In YAl6V6Sn3 the ML-estimated Debye temperature is 565 kelvins at room temperature.